Ti5Ge3/Si(110), with Al segregated at the interface by ML-r2SCAN meta-GGA => interface energy 0.45 J/m²
V3B2/Ga2AsP(001) by ML-r2SCAN meta-GGA => interface energy 1.26 J/m²
Be4B/InGaP2(001) by ML-r2SCAN meta-GGA => interface energy 1.07 J/m²
LaTe/ZnO(000-1) by ML-r2SCAN meta-GGA => interface energy -2.00 J/m²
Ag on β-Ga2O3(100) by ML-r2SCAN meta-GGA => interface energy 1.38 J/m²
LaCu2/Si(111), with Ti segregated at the interface by ML-r2SCAN meta-GGA => interface energy -0.47 J/m²
LaC2/Si(001) by ML-r2SCAN meta-GGA => interface energy 0.17 J/m²
HfGe2 on Si(110) by ML-r2SCAN meta-GGA => interface energy 0.73 J/m²